About these data: all values are estimated by a machine-learned model of the named method and are neither calculated nor measured. Some random noise has been added.

Using estimated HSE06, we find that the neutral-pair binding energy (positive when the pair is more stable than its separate neutral parts) for Br substituting for O in the first coordination shell of Au at a site normally held by La in LaAlO3 (R-3c) is 5.3 eV.
Using estimated HSE06, we find that the neutral-pair binding energy (positive when the pair is more stable than its separate neutral parts) for a pair of adjacent defects in GeO2 (P42/mnm) comprising the Pt interstitial and interstitial Cr is 1.1 eV.
Going by estimated HSE06, the pair binding energy for substitutional F on the O site with As substituting for La as its nearest neighbour in hexagonal La2O3 (remark: all defects neutral) should be 0.5 eV.
Entry for an extra N atom between lattice sites in the first coordination shell of a single Mn interstitial in bixbyite Y2O3 (remark: all defects neutral): estimated HSE06 binding energy = 5.0 eV.
For the pairing energy (isolated neutral defects minus neutral pair, positive if bound) of F substituting for O paired with the H interstitial at nearest-neighbour distance in bixbyite Sc2O3, estimated HSE06 yields about 0.2 eV.
Q: What is the estimated HSE06 pair binding strength (energy by which the neutral pair lies below its separate neutral constituents) for Cr at an interstitial site as a nearest neighbour of the Te-on-F substitution in CaF2? A: 5.2 eV.
